Ba3 S7 Th1 (space group Imm2) by ML-HSE06 -> estimated least direct gap 2.79 eV